Surrogate-model predictions for materials that may not exist:

When WZn9Al (Fmmm) is calculated with ML-DFT (r2SCAN), the plasma frequency is 4.5 eV.
When the (010) surface of IrInSi3Cu4 (P1) is calculated with ML-DFT (r2SCAN), the surface energy is 1.1 J/m².
We ran ML-DFT (r2SCAN) on Si(111) with a NbO overlayer, with Ga segregated at the interface and found that its interface energy is -0.3 J/m².
We ran ML-hybrid DFT (HSE06) on the (041) surface of VNb3O8 (Cmmm) (from the bulk band edges) and found that its ionization energy is 4.8 eV.
When TaPd4Sn (F-43m) is calculated with ML-DFT (r2SCAN), the predicted band gap is 0.0 eV.
We ran ML-DFT (r2SCAN) on CuAgO2 (I4_122) (remark: without LO-TO splitting) and found that its highest zone-center phonon is 595 cm⁻¹.
We ran ML-r2SCAN+U on CrCeSbO6 (P-1) and found that its shear modulus is 75 GPa.
We ran ML-r2SCAN+rVV10 on NbAs2(001) [C2/m] grown on FeAs2(010) [Pnnm] (remark: this method failed a lab check) and found that its work of separation is 2.2 J/m².
When SmPrS3 (Cmcm) (300 K) is calculated with ML-r2SCAN+rVV10, the isotopically pure lattice thermal conductivity is 2.8 W/(m K).
When SrSc2Zn2Si2 (R-3m) is calculated with ML-r2SCAN+rVV10, the bulk modulus is 68 GPa.
When PdCd7Cu16O32 (Pmm2) is calculated with ML-r2SCAN and HSE06, the static dielectric constant is 12.
We ran ML-DFT (r2SCAN) on BeTa2O6 (Pmn21) and found that its electronic permittivity is 4.8.
When HoTmNi8As4 (P42/mnm) is calculated with ML-r2SCAN, quasi-harmonic to first order, the mean linear thermal expansion at 300 K by r2SCAN is 12 10⁻⁶/K.
We ran ML-r2SCAN, from the Fermi surface on Ni2LaSi2 (C2/c) and found that its mean plasma frequency is 3.3 eV.
We ran ML-DFT (r2SCAN) on Mo3HfNiTa (Cmmm) and found that its plasma frequency is 4.4 eV.
When Ga7Ca7CsBr4 (P-3m1) is calculated with ML-DFT (r2SCAN), the bulk modulus is 33 GPa.
We ran ML-HSE06 with spin-orbit coupling on TiTaVRh (P4mm) and found that its predicted band gap is 0.0 eV.
When the (110) surface of RhPtGe2 (Pmn2_1) is calculated with ML-RPBE, the adsorption energy of S by RPBE is -0.5 eV.
When N interstitial migration in Mo2TaN (P4/nmm) (path: the easiest) is calculated with ML-r2SCAN on a learned potential's paths, the migration barrier is 1.9 eV.
We ran ML-r2SCAN+rVV10 on a two-layer SnCTaH3O3 slab (remark: this method failed a lab check) and found that its work of separation is 0.39 J/m².
When glassy Al62B12Co26 is calculated with ML-DFT (r2SCAN) (remark: a learned potential made the glass), the density is 4.4 g/cm³.
We ran ML-r2SCAN+U on Pt2Fe2O7 (Fd-3m) (remark: without LO-TO splitting) and found that its highest zone-center phonon is 748 cm⁻¹.
We ran ML-DFT (r2SCAN) on RhLa6Se5 (C2/m) and found that its plasma frequency is 1.8 eV.
When Ce on Zn's site in ZnGeO3 (Pnma) is calculated with an ML model of the study of a defect (r2SCAN, against HSE06's band edges, with one trapped carrier's self-interaction removed) (remark: further charges may be stable), the defect's formation energy in mid-gap, under the growth that favours it is 0.4 eV.